Neural-network predictions for known or invented materials (not first-principles results).

Compound, Symmetry, Case, Functional, Remark, Result
AgZn2GaTe4, "I-42m, #121", "(0 0 1)-oriented surface, from the bulk band edges", ML-HSE06, -, E_vac − E_VBM 5.3 eV
Mg6Tl2Te2Se7, "Cmcm, #63", -, ML-r²SCAN+rVV10, -, "average LTC at 300 K excluding isotope scattering, from r2SCAN Boltzmann transport calculations 1.1 W/m-K"
Sr8Co8O23, Fmm2, -, ML-r²SCAN, -, bulk elastic modulus 128 GPa
interface of InGaSb (In fraction 0.25) with Al0.0625Ga0.9375As0.75Sb0.25 on InP(001), -, -, ML-HSE06 + spin-orbit coupling, this method failed a lab check, valence-band offset (first layer minus the second layer) 0.7 eV
C7H11ClI2OSe, "C2, #5", -, ML-HSE06, -, estimated energy gap 3.1 eV
K3SrRhNb3O12, Amm2, -, ML-r²SCAN+U, -, E_form -2.6 eV atom⁻¹
YGa2/diamond(110) interface, -, -, ML-r²SCAN with HSE06 band edges, this method failed a lab check, electron injection barrier 4.1 eV
LaSc3Hf2Ta2N10, "Pm, #6", -, ML-PBEsol, -, bulk elastic modulus 202 GPa
single-layer ZrSe2 supported on Ga(010), -, -, ML-r²SCAN+rVV10 with HSE06 band edges, this method failed a lab check, electron injection barrier 0.3 eV
La2Ni2Rh, "Cmce, #64", -, ML-r²SCAN, -, bulk elastic modulus 90 GPa
HfRh/ZnO(000-1) interface, -, -, ML-r²SCAN, -, interfacial energy σ -3.4 J m⁻²
interface of ZnTe with In0.25Al0.3125Ga0.4375Sb on InAs0.6875P0.3125(001), -, -, ML-HSE06 + spin-orbit coupling, this method failed a lab check, conduction-band offset (second layer minus the first layer) -0.4 eV
Hf3Zr3MnS2, P-62m, -, ML-r²SCAN, -, E_form -0.8 eV atom⁻¹
Ba3Pt3Ga, "C2/m, #12", -, ML-r²SCAN, -, modulus of elasticity in shear 17 GPa
single-layer TiS3 supported on Au(111), -, -, ML-r²SCAN+rVV10, -, unrelaxed work of adhesion 0.6 J m⁻²
La3InO6, "Ia-3, #206", -, ML-HSE06, -, estimated energy gap 2.9 eV